{"compound": "VCo2Rh", "space_group": "P4/mmm", "method": "ML-r2SCAN", "compressional wave velocity [km s⁻¹]": 6.09}
{"compound": "MnAl7", "space_group": "I4/mmm", "method": "ML-r2SCAN", "compressional wave velocity [km s⁻¹]": 6.83}
{"compound": "Ba2Pd2Cu", "space_group": "C2/c, monoclinic", "method": "ML-r2SCAN", "compressional wave velocity [km s⁻¹]": 3.12}
{"compound": "La4ZnAg3Sn8", "space_group": "P-4m2, tetragonal", "method": "ML-r2SCAN", "compressional wave velocity [km s⁻¹]": 3.75}
{"compound": "Ni8MnO9", "space_group": "P-31m, trigonal", "method": "ML-r²SCAN+U", "compressional wave velocity [km s⁻¹]": 7.13}
{"compound": "Tb4Y6Al5Cu15Ge20", "space_group": "P-4m2, tetragonal", "method": "ML-r2SCAN", "compressional wave velocity [km s⁻¹]": 5.04}
{"compound": "Sr2Ga2GeS7", "space_group": "P21", "method": "ML-r2SCAN", "compressional wave velocity [km s⁻¹]": 4.36}
{"compound": "BaYLiTe3", "space_group": "P21/m, monoclinic", "method": "ML-r²SCAN+rVV10", "compressional wave velocity [km s⁻¹]": 3.44}
{"compound": "AgScZrS4", "space_group": "Imma", "method": "ML-r²SCAN+rVV10", "compressional wave velocity [km s⁻¹]": 5.19}
{"compound": "In15SnO24", "space_group": "R-3", "method": "ML-r2SCAN", "compressional wave velocity [km s⁻¹]": 5.95}
{"compound": "Nb2MoSi6", "space_group": "C222", "method": "ML-r2SCAN", "compressional wave velocity [km s⁻¹]": 8.31}
{"compound": "Cu4Mn", "space_group": "I4/m, tetragonal", "method": "ML-r2SCAN", "compressional wave velocity [km s⁻¹]": 5.03}
{"compound": "LaSn2RhS4", "space_group": "P2/m, monoclinic", "method": "ML-r2SCAN", "compressional wave velocity [km s⁻¹]": 4.38}
{"compound": "LaMg4As2", "space_group": "Cmmm, orthorhombic", "method": "ML-r2SCAN", "compressional wave velocity [km s⁻¹]": 4.88}
{"compound": "Y5TaAl6Ga12Pt", "space_group": "P-4m2, tetragonal", "method": "ML-r2SCAN", "compressional wave velocity [km s⁻¹]": 4.81}
{"compound": "Hf4CeN4", "space_group": "I4/m", "method": "ML-r2SCAN", "compressional wave velocity [km s⁻¹]": 5.50}
{"compound": "Al3Ni2Pt3", "space_group": "Pmmm", "method": "ML-r2SCAN", "compressional wave velocity [km s⁻¹]": 5.08}
{"compound": "RbCuZnS2", "space_group": "Cmme, orthorhombic", "method": "ML-r2SCAN", "compressional wave velocity [km s⁻¹]": 3.39}
{"compound": "PtNb15", "space_group": "P4/mmm, tetragonal", "method": "ML-r2SCAN", "compressional wave velocity [km s⁻¹]": 5.19}
{"compound": "Sr2Ir4SiSb3", "space_group": "P-4m2, tetragonal", "method": "ML-r2SCAN", "compressional wave velocity [km s⁻¹]": 4.22}
{"compound": "VO(TaO4)", "space_group": "Cc", "method": "ML-r2SCAN", "compressional wave velocity [km s⁻¹]": 4.88}
{"compound": "ScNi3Si2", "space_group": "Imma, orthorhombic", "method": "ML-r2SCAN", "compressional wave velocity [km s⁻¹]": 7.01}
{"compound": "MnNiGe", "space_group": "P-62m, hexagonal", "method": "ML-r2SCAN", "compressional wave velocity [km s⁻¹]": 5.31}
{"compound": "LaNi2Al4Si", "space_group": "P4/nmm, tetragonal", "method": "ML-r2SCAN", "compressional wave velocity [km s⁻¹]": 6.50}
{"compound": "MgSbNi2O6", "space_group": "P1, triclinic", "method": "ML-r²SCAN+U", "compressional wave velocity [km s⁻¹]": 7.03}
{"compound": "Sr2ScGeS5", "space_group": "Cmc21, orthorhombic", "method": "ML-r²SCAN+rVV10", "compressional wave velocity [km s⁻¹]": 4.88}
{"compound": "Bi2BaCO6", "space_group": "R3, rhombohedral", "method": "ML-r²SCAN+U", "compressional wave velocity [km s⁻¹]": 3.37}
{"compound": "HfZrAuCu", "space_group": "F-43m, cubic", "method": "ML-r2SCAN", "compressional wave velocity [km s⁻¹]": 3.91}
{"compound": "V2WTe5O", "space_group": "P-1, triclinic", "method": "ML-r²SCAN+rVV10", "compressional wave velocity [km s⁻¹]": 2.74}
{"compound": "Ba2RhH2", "space_group": "I4/mmm, tetragonal", "method": "ML-r²SCAN+rVV10", "compressional wave velocity [km s⁻¹]": 3.03}
{"compound": "NdMg2Ag21Sb7Pt28", "space_group": "F-43m, cubic", "method": "ML-r2SCAN", "compressional wave velocity [km s⁻¹]": 3.77}
{"compound": "Ba4Sr4VHg", "space_group": "P-1, triclinic", "method": "ML-r2SCAN", "compressional wave velocity [km s⁻¹]": 2.36}